{"formula": "hexagonal Mn5Ge3(0001)/cubic InP(111)B", "xc": "ML-r2SCAN+rVV10", "remark": "this method failed a lab check", "interface separation energy [J m⁻²]": 2.12}
{"formula": "rhombohedral Tl3AsTe3", "sg": "R3m, rhombohedral", "xc": "ML-r2SCAN+rVV10", "me* [m0]": 0.29}
{"formula": "tetragonal YVO4", "sg": "I41/a, tetragonal", "case": "point defect Y_V", "xc": "ML-HSE06", "remark": "further charges may be stable", "acceptor ionization energy (0/−) [eV]": 1.23}
{"formula": "triclinic C28H28I2Pb2N4O10 (011)", "sg": "P-1, triclinic", "case": "from the bulk band edges", "xc": "ML-r2SCAN+rVV10", "valence band maximum below the vacuum level [eV]": 5.82}